Machine-learning estimates for real and hypothetical materials (not simulated directly).

Calculations on monolayer WSe2 on Ni(111) with ML-r2SCAN+rVV10 yield an unrelaxed work of adhesion of 1.07 J m⁻².

With ML-r2SCAN, we obtain for CdMg3Te4 (I-42m) a shear modulus of 13.9 GPa.

With ML-r2SCAN+rVV10, we obtain for bilayer OsNiTe<sub>4</sub> (remark: this method failed a lab check) a separation work of 0.587 J m⁻².

With ML-r2SCAN+rVV10 with HSE06 band edges, we obtain for Cu<sub>2</sub>GeS<sub>3</sub>(010)/BiInO<sub>3</sub>(010) a barrier height for holes going from Cu<sub>2</sub>GeS<sub>3</sub> to BiInO<sub>3</sub> of 1.80 eV.

Calculations on the (10-1) surface plane of BaMg<sub>2</sub>Si<sub>3</sub>O<sub>9</sub> (C2/c, No. 15) with ML-r2SCAN yield a specific surface energy of 0.99 J m⁻².

Calculations on Mn(SeO<sub>4</sub>)<sub>2</sub> (I4<sub>1</sub>/acd, No. 142) with ML-HSE06 yield an estimated band gap of 3.21 eV.

With ML-r2SCAN+rVV10, we obtain for Te<sub>3</sub>H<sub>17</sub>C<sub>16</sub>BrO<sub>13</sub> (P2<sub>1</sub>, No. 4) a κ<sub>L</sub> (avg., isotopically pure, 300 K, r2SCAN-BTE) of 1.07 W m-1 K-1.

Calculations on a pair of W_Bi and Bi_W antisite defects in TlBiW<sub>2</sub>O<sub>8</sub> (I-4, No. 82) (charge: 0) with ML-r2SCAN yield a formation energy of a close antisite pair of 3.95 eV.

With ML-r2SCAN+rVV10 with HSE06 band edges, we obtain for monolayer PtSe2 on Au(110) (remark: this method failed a lab check) an n-type Schottky barrier of 0.79 eV.

With ML-r2SCAN, we obtain for Zr<sub>2</sub>Ti<sub>3</sub>Al<sub>2</sub>Au<sub>2</sub> (Imm2, No. 44) a shear modulus of 63 GPa.

With ML-r2SCAN+rVV10, we obtain for the (110) surface plane of Mg<sub>5</sub>SiO<sub>4</sub>Br<sub>6</sub> (C2/c, No. 15) (from the bulk band edges) an ionization potential of 7.52 eV.

With ML-r2SCAN, we obtain for the (11-1) surface plane of La<sub>2</sub>BeTiO<sub>6</sub> (P2<sub>1</sub>/c, No. 14) a specific surface energy of 1.15 J m⁻².

With ML-r2SCAN with HSE06 band edges, we obtain for Nb<sub>3</sub>In deposited on AlSb(001) (remark: this method failed a lab check) an n-type Schottky barrier of 0.99 eV.

Calculations on Zn<sub>4</sub>Te<sub>3</sub>S (P-43m, No. 215) with ML-HSE06 yield an estimated band gap of 2.00 eV.

With ML-r2SCAN+rVV10, we obtain for P63/mmc Al5C3N(0001) on P-43m Cu3NbSe4(110) (remark: this method failed a lab check) an interface separation energy of 0.72 J m⁻².

Calculations on a-SiO<sub>2</sub>/(Ge,Ra)O<sub>x</sub>/a-HfO<sub>2</sub> (interlayer with Ge:Ra = 50:50 and 3.6×10¹⁴ cations cm⁻²) with ML-r2SCAN (remark: a learned potential made the glass; this method failed a lab check; the HfO2 is largely crystalline) yield a ΔVt of -0.783 V.